Machine-learning estimates, not calculations

crystal  space group  system  method  remark  result
monoclinic hafnium dioxide  P2_1/c  Cu_i-Ta_Hf pair  ML-predicted HSE06  shallow levels aren't counted  (2+/+) double donor level above the valence band 4.17 eV
zincblende silicon carbide  -  Zn_Si-Be_Si pair  ML-predicted HSE06  shallow levels aren't counted  (0/-) acceptor level above the valence band 0.48 eV